# Neural-network predictions for real and hypothetical materials (not simulated directly)

Compound	Symmetry	Functional	Result
Pb7Mg2Mn3V2O20	R-3m	ML-r2SCAN+U	energy change from FM to the most stable non-FM ordering -2 meV per magnetic atom
AgBeGaTe3	Cm, #8	ML-r2SCAN meta-GGA	ωLO,max at Γ 464 cm-1